Wherever a method is named below, the value is a machine-learned estimate of what it would give, not a calculation or measurement. Some random noise has been added.

For H(Si)–Te(Si) in silicon, we find the surrogate HSE06 hybrid DFT association energy for neutral pair from neutral constituents (positive means attraction) to be 3.5 eV.
Evaluating the E_bind (positive means attraction) for neutral defects for a beryllium substitutional neighboring interstitial lithium in elemental silicon-I with surrogate HSE06 hybrid DFT gives about 2.0 eV.
For the complex formed by aluminum in an interstitial position and lithium in an interstitial position in diamond-cubic germanium, we find the surrogate HSE06 hybrid DFT binding energy (positive if they attract) (between neutral defects) to be about 0.91 eV.
With surrogate HSE06 hybrid DFT, the binding energy (positive if they attract) (between neutral defects) for Cd on Ge's site next to Pd on Ge's site in diamond-cubic Ge (Fd-3m) is 0.87 eV.
The surrogate HSE06 hybrid DFT binding energy (positive if they attract) (between neutral defects) for a defect pair of germanium-site cadmium and germanium-site chromium in zinc blende GeSi (alloy in an ordered configuration) is about 0.7 eV.
Surrogate HSE06 hybrid DFT predicts the association energy (isolated defects minus complex) for neutral defects for the lithium-bromine pair (Li<sub>i</sub>–Br<sub>Ge</sub>) in α-germanium to be 1.24 eV.
Estimated complex binding energy (neutral defects, energy cost of separating the pair) for Ba on Si's site next to Sr on Ge's site in zinc-blende SiGe (F-43m, an ordered alloy) (surrogate HSE06 hybrid DFT): 2.0 eV.
With surrogate HSE06 hybrid DFT, the interstitial trapping energy for diamond-cubic Ge (Fd-3m) containing an interstitial Ag atom attached to the vacancy-dopant cluster C2V (remark: all defects neutral) is 4.4 eV.
Note that the surrogate HSE06 hybrid DFT E_bind for neutral defects (isolated defects minus complex) for Al on Ge's site next to interstitial Zn in zinc-blende SiGe (F-43m, an ordered alloy) is 1.5 eV.
For a substitutional N impurity at the Ge site complexed with a substitutional N impurity at the Ge site in zinc-blende Si0.5Ge0.5 (ordered mixed crystal), the surrogate HSE06 hybrid DFT binding energy of the complex for neutral defects (isolated defects minus complex) is 1.25 eV.
For a $\mathrm{Ge_{Si}}$-$\mathrm{S_{Si}}$ pair in Si-I, the surrogate HSE06 hybrid DFT E$_{bind}$ (neutral defects, positive if bound) is 0.25 eV.
Method: surrogate HSE06 hybrid DFT; property: trap binding energy (last interstitial only, all species neutral, positive if trapped); structure: the vacancy-centred B2V cluster in silicon after capturing one Sc atom in an interstitial position; value: 4.30 eV.
Turning to the Cl-Zr pair (Cl_i–Zr_Ge) in diamond-cubic germanium, the surrogate HSE06 hybrid DFT pairing energy (neutral defects, energy cost of separating the pair) amounts to 2.26 eV.
The short answer is that the surrogate HSE06 hybrid DFT complex binding energy for neutral defects (> 0 is attractive) for Hf on Ge's site next to Mn on Ge's site in diamond-cubic Ge (Fd-3m) is 1.1 eV.
Checked the surrogate HSE06 hybrid DFT stepwise interstitial binding energy for an interstitial Cl atom bound to the dopant-decorated vacancy Bi2V in diamond cubic silicon (Fd-3m) (remark: all defects neutral) and got about 3.2 eV.
Going by surrogate HSE06 hybrid DFT, the pairing energy (positive if bound) for neutral pair from neutral constituents for Sb on Ge's site next to Zr on Ge's site in diamond-cubic Ge (Fd-3m) should be 1.5 eV.
Question: For Nb at an interstitial site added to a vacancy decorated with two Mg on adjacent substitutional sites in diamond-cubic Ge (remark: all defects neutral), what is the interstitial-to-cluster binding energy in surrogate HSE06 hybrid DFT? Answer: 2.18 eV.
[surrogate HSE06 hybrid DFT] The association energy (neutral defects, positive = bound) for the V$_{Ge}$–Br$_{Ge}$ center in α-Ge is 2.39 eV.
